Estimated by a model fitted to DFT

When interstitial cadmium (Cd_i) diffusion in silicon carbide (#186) (4H, q=+2) is calculated with ML-r2SCAN, the migration barrier is 1.35 eV. When a defect pair of the vanadium interstitial and a substitutional bismuth atom in diamond cubic silicon (#227) is calculated with ML-estimated HSE06, the binding energy (positive if they attract) (Bi_Si(0) + vanadium_i(0) → Bi_Si–vanadium_i(0)) is 0.55 eV.